{"compound": "tetragonal Ba3Ge2O7", "space_group": "I4/mmm", "system": "antisite Ge on the Ba sublattice (GeBa), growth conditions most conducive to defect formation", "method": "ML-r2SCAN with HSE06 band edges", "remark": "further charges may be stable", "defect formation energy at mid-gap [eV]": 1.95}
{"compound": "monoclinic In2Ga2AsP3", "space_group": "C2", "system": "Sn replacing In (SnIn)", "method": "an ML model of the study of a defect (r2SCAN+rVV10, against HSE06's band edges)", "remark": "further charges may be stable", "formation energy of the defect with the Fermi level at mid-gap, under growth conditions that favour it [eV]": 0.15}
{"compound": "tetragonal BaSr4Au2O8", "space_group": "I4/mmm", "system": "K replacing Ba (KBa), growth conditions most conducive to defect formation", "method": "ML-r2SCAN with HSE06 band edges", "remark": "further charges may be stable", "defect formation energy at mid-gap [eV]": -0.03}
{"compound": "Ba3TiS5", "space_group": "I4/mcm", "system": "Ta on Ti's site, in the growth that favours it most", "method": "ML-r2SCAN+rVV10 with HSE06 band edges", "remark": "further charges may be stable", "defect formation energy at mid-gap [eV]": -0.02}
{"compound": "monoclinic Zn2MoO4(TeO3)", "space_group": "P21", "system": "Pt replacing O (PtO), growth conditions most conducive to defect formation", "method": "ML-r2SCAN with HSE06 band edges", "remark": "further charges may be stable", "defect formation energy at mid-gap [eV]": 3.42}
{"compound": "tetragonal MgHg2CdTe4", "space_group": "I-42m", "system": "La replacing Hg (LaHg), growth conditions most conducive to defect formation", "method": "ML-r2SCAN+rVV10 with HSE06 band edges", "remark": "further charges may be stable", "defect formation energy at mid-gap [eV]": 1.26}
{"compound": "monoclinic Cd2TiO4", "space_group": "P21/c", "system": "O interstitial (O_{i})", "method": "an ML model of the study of a defect (r2SCAN, against HSE06's band edges)", "remark": "further charges may be stable", "formation energy of the defect with the Fermi level at mid-gap, under growth conditions that favour it [eV]": 2.27}
{"compound": "Cs2W3Cl9", "space_group": "C2/m", "system": "Cl vacancy, in the growth that favours it most", "method": "ML-r2SCAN+rVV10 with HSE06 band edges", "remark": "further charges may be stable", "defect formation energy at mid-gap [eV]": 1.35}
{"compound": "orthorhombic GeP2", "space_group": "Pbam", "system": "interstitial H (H_{i}), growth conditions most conducive to defect formation", "method": "ML-r2SCAN+rVV10 with HSE06 band edges", "remark": "further charges may be stable", "defect formation energy at mid-gap [eV]": 1.27}
{"compound": "orthorhombic Nb2Pd3Se8", "space_group": "Pbam", "system": "vanadium replacing Nb, growth conditions most conducive to defect formation", "method": "ML-r2SCAN with HSE06 band edges", "remark": "further charges may be stable", "defect formation energy at mid-gap [eV]": 0.33}
{"compound": "cubic La3YO6", "space_group": "Ia-3", "system": "Br replacing O (BrO), growth conditions most conducive to defect formation", "method": "ML-r2SCAN with HSE06 band edges", "remark": "further charges may be stable", "defect formation energy at mid-gap [eV]": 0.23}
{"compound": "tetragonal ordered BeTe0.5Se0.5", "space_group": "P41212", "system": "vacant Se site (VSe), growth conditions most conducive to defect formation", "method": "ML-r2SCAN with HSE06 band edges", "remark": "further charges may be stable", "defect formation energy at mid-gap [eV]": 3.06}
{"compound": "trigonal CaMnBeP2", "space_group": "P-3m1", "system": "vacant Be site (VBe), growth conditions most conducive to defect formation", "method": "ML-r2SCAN with HSE06 band edges", "remark": "further charges may be stable", "defect formation energy at mid-gap [eV]": 0.66}
{"compound": "wolframite NiWO4", "system": "vacant O site (VO), growth conditions most conducive to defect formation", "method": "ML-r2SCAN with HSE06 band edges", "remark": "further charges may be stable", "defect formation energy at mid-gap [eV]": 0.65}
{"compound": "Sc2GeSe4", "space_group": "Fd-3m", "system": "F on Se's site, in the growth that favours it most", "method": "ML-r2SCAN+rVV10 with HSE06 band edges", "remark": "further charges may be stable", "defect formation energy at mid-gap [eV]": 1.42}
{"compound": "rooseveltite (BiAsO4)", "system": "vanadium replacing Bi, growth conditions most conducive to defect formation", "method": "ML-r2SCAN with HSE06 band edges", "remark": "further charges may be stable", "defect formation energy at mid-gap [eV]": 2.12}